Values estimated by a neural network for known or invented materials (not calculations):

ML-DFT-r2SCAN run on BaAu4Ge2 (space group C2/m) finished: resistivity at 300 K = 52 μΩ cm
ML-r²SCAN+rVV10 run on Pnnm Zr₂Se (110)/P4/mmm NbRu (110) (remark: this method failed a lab check) finished: work of separation = 3.8 J/m²